Output of a DFT surrogate:

ML-r2SCAN gives the (0001) surface of AlGa (P-3m1, #164) a γ_surf of 0.52 J/m^2. ML-HSE06 with spin–orbit coupling gives a Cd0.8125Zn0.1875Se/ZnTe0.625Se0.375 heterostructure grown on GaSb(001) (remark: this method failed a lab check) a valence-band offset (first layer minus the second layer) of -0.62 eV. ML-r2SCAN gives the (210) surface of NaNb8In (P4/nmm) a work function of 3.62 eV. ML-r2SCAN predicts that Zn3MgCa2 (R-3m, #166) has an intraband plasma frequency of 5.66 eV. ML-r2SCAN predicts that CsCl-type HgHo has an electron-phonon resistivity at 300 K of 32.7 μΩ cm. ML-r²SCAN+U+rVV10 predicts that ZnCs2Cl5 (I4mm, #107) has a mh* of 4.1 m_e. ML-r²SCAN+rVV10 predicts that titanium(0001) on a Ca-terminated calcium titanate (010) (orthorhombic perovskite type) substrate (remark: this method failed a lab check) has a W_sep of 2.04 J/m^2. ML-r²SCAN with HSE06's shift gives amorphous HfTiLaOx (Hf:Ti:La = 44:40:16) (remark: a learned potential made the glass; this method failed a lab check) an estimated optical band gap (Tauc) of 4.35 eV.